Approximate values from a learned model for known or invented materials (not calculations):

Within ML-r2SCAN, TlZn$_{3}$GaS$_{6}$ [R3m] is found to have an isotopically pure average lattice thermal conductivity at 300 K (r2SCAN, BTE) of 5.8 W m-1 K-1.

BaBi$_{2}$O$_{4}$ [R$\bar{3}$m] was studied in ML-r2SCAN, where its isotopically pure average lattice thermal conductivity at 300 K (r2SCAN, BTE) equals 2.61 W m-1 K-1.

Within ML-r2SCAN, Sr$_{2}$Pd$_{3}$O$_{8}$ [C2/m] (at 300 K) is found to have a monoisotopic lattice thermal conductivity of 13.4 W m-1 K-1.

diantimony trisulfide [Pnma] (temperature: 300) was studied in ML-r2SCAN, where its isotopically pure average lattice thermal conductivity at 300 K (r2SCAN, BTE) equals 1.29 W m-1 K-1.

YCu$_{3}$S$_{3}$ [P$\bar{3}$1m] was studied in ML-r2SCAN+rVV10, where its isotopically pure average lattice thermal conductivity at 300 K (r2SCAN, BTE) equals 1.56 W m-1 K-1.

Within ML-r2SCAN, Tb$_{2}$CrTeSe$_{2}$O$_{12}$ [P2$_{1}$/c] (at 300 K) is found to have a monoisotopic lattice thermal conductivity of 2.81 W m-1 K-1.

AgSO$_{4}$·H$_{2}$O [P$\bar{1}$] (at 300 K) was studied in ML-r2SCAN, where its monoisotopic lattice thermal conductivity equals 1.62 W m-1 K-1.

NaZnN [Pccm] (at 300 K) was studied in ML-r2SCAN, where its monoisotopic lattice thermal conductivity equals 7.5 W m-1 K-1.

MgBe$_{2}$Se$_{3}$ [Cmc2$_{1}$] (temperature: 300) was studied in ML-r2SCAN, where its isotopically pure average lattice thermal conductivity at 300 K (r2SCAN, BTE) equals 23.0 W m-1 K-1.

Within ML-r2SCAN+U, GdMgVF$_{6}$ [P$\bar{3}$1c] (at 300 K) is found to have a monoisotopic lattice thermal conductivity of 3.6 W m-1 K-1.

BaBi2Se4 [R-3m] (at 300 K) was studied in ML-r2SCAN+rVV10, where its monoisotopic lattice thermal conductivity equals 1.59 W m-1 K-1.

CaCo$_{2}$O$_{4}$ [P2/m] (at 300 K) was studied in ML-r2SCAN+rVV10, where its monoisotopic lattice thermal conductivity equals 32.1 W m-1 K-1.